Surrogate-model predictions

estimated r2SCAN+rVV10 gives hexagonal V2AlC(0001) on orthorhombic Ag5SbS4(110) (remark: this method failed a lab check: work of separation) a work of separation per unit area of 3.2 J/m^2.
estimated r2SCAN+rVV10 predicts that β-Co(111) on cubic Na2S(110) (remark: this method failed a lab check: work of separation) has a work of separation per unit area of 1.1 J/m^2.